At the ML-r2SCAN+rVV10 level, La₉Lu₄Bi₃I₁₆O₁₆ (No. 38) shows a hole mass of 1.30 m0.

At the ML-r2SCAN level, Au₂BiSb₃ (No. 148) shows an average linear thermal expansion coefficient at 300 K of 13.5 ppm/°C.

At the ML-r2SCAN+rVV10 level, VO(PO₄) (No. 14) (absolute temperature 300 K) shows a lattice thermal conductivity κ_l in the absence of isotopic disorder of 6.1 W/mK.

At the ML-r2SCAN level, Mn₄Pd₂Au₇ (No. 11) shows a bulk resistivity at room temperature of 14.3 μΩ-cm.

At the ML-r2SCAN+U and HSE06 level, ZrSnO₃ (No. 148) shows an ε_inf of 4.35.

At the ML-r2SCAN+rVV10 level, Pm-3m NiAl(110) on P-4m2 AlInAs2(100) [zincblende (110)], fit 2 (remark: this method failed a lab check) shows a work of interfacial separation of 1.55 J/m2.

According to ML-r2SCAN, the PbMgF₆(11-20) surface (No. 148) has a surface energy γ of 0.60 J/m2.

According to ML-r2SCAN, Hf₇O₁₁N₂ (No. 1) has a modulus of elasticity in shear of 102 GPa.

According to ML-HSE06, CuHg3AlO5 (P21/c) has an estimated band gap of 1.94 eV.

At the ML-r2SCAN level, RhGa₃ (No. 139) shows a bulk resistivity at room temperature of 42.1 μΩ-cm.

At the ML-r2SCAN+rVV10 level, the (001) surface of Sb7Pd3Ru2Au (Pmn21) shows a surface energy γ of 1.02 J/m2.

According to ML-r2SCAN with HSE06's shift, glassy (TeO₂)₀.₆₃(La₂O₃)₀.₂₁₂(TiO₂)₀.₁₅₈ (remark: a learned potential made the glass; this method failed a lab check) has an estimated Tauc gap of 3.79 eV.

According to ML-r2SCAN, HfP4 (P21/c) has a total (electronic + ionic) dielectric constant of 17.2.

According to ML-r2SCAN, the Ti₅TaC₆(010) surface (No. 12) has a workfunction of 3.81 eV.

At the ML-r2SCAN+rVV10 level, SrCaLuInTe₄ (No. 10) shows an average lattice thermal conductivity κ_L at 300 K without isotope scattering (Boltzmann transport equation, r2SCAN) of 1.75 W/mK.

At the ML-r2SCAN+rVV10 level, BeZnSeTe (No. 160) shows an effective mass of electrons of 0.28 m0.

At the ML-r2SCAN level, the (010) surface of ScCo6Ge6 (Imm2) shows a workfunction of 4.41 eV.

According to ML-HSE06+SOC, the junction between Cd₀.₅₆₂₅Hg₀.₄₃₇₅Te and Zn₀.₁₈₇₅Cd₀.₆₈₇₅Mg₀.₁₂₅Te grown on CdTe(001) (remark: this method failed a lab check) has a CBM of Zn₀.₁₈₇₅Cd₀.₆₈₇₅Mg₀.₁₂₅Te relative to Hg₀.₄₃₇₅Cd₀.₅₆₂₅Te of 0.70 eV.

According to ML-r2SCAN, W5MnIr6 (Pmm2) has an average linear thermal expansion coefficient at 300 K of 6.2 ppm/°C.

At the ML-HSE06 level, Rb₃Gd₂ScO₆ (No. 12) shows an estimated band gap of 4.91 eV.

At the ML-r2SCAN+rVV10 with HSE06 band edges level, the cubic ScF₃(110)/cubic RbCaF₃(110) heterojunction, coincidence cell 3 shows a VBM of ScF₃ relative to RbCaF₃ of -0.76 eV.

According to ML-r2SCAN with HSE06 band edges, hydrogen at an interstitial site (Hᵢ) in Zn₂SnO₄ (No. 65) (remark: further charges may be stable) has an E(+1/0) - E_VBM of 2.45 eV.

According to ML-r2SCAN, the WC₃(0001) surface (No. 194) has a surface energy γ of 2.45 J/m2.

According to ML-r2SCAN, Ca₃CO₅ (No. 160) (absolute temperature 300 K) has a lattice thermal conductivity κ_l in the absence of isotopic disorder of 2.39 W/mK.